Predictions of a model fitted to DFT (not simulated directly)

When the (001) BeMg2Ba2B2O6F4 surface [P21/c] is calculated with ML-r²SCAN, the valence band maximum below the vacuum level is 5.58 eV.
When the (121) Sn3SiO12P2 surface [Pnma] is calculated with ML-r²SCAN, the valence band maximum below the vacuum level is 6.60 eV.